Predictions of a model fitted to DFT for real and hypothetical materials (not calculations)

ML-r²SCAN run on Sc9Te2 (space group Cmc21, #36) finished: bulk modulus = 64 GPa